Machine-learning estimates, not calculations

1. Nb3Sn(100) (Pm-3n) on a ZrO2(001) (P42/nmc) substrate: estimated r2SCAN+rVV10 (remark: this method failed a lab check: work of separation) work of separation 2.11 J m-2